According to ML-r²SCAN, Ta2NbW3Mo6 (#215) has a plasma frequency of 6.3 eV.

At the ML-r²SCAN level, Mg4In7Bi (#12) shows a plasma frequency of 6.2 eV.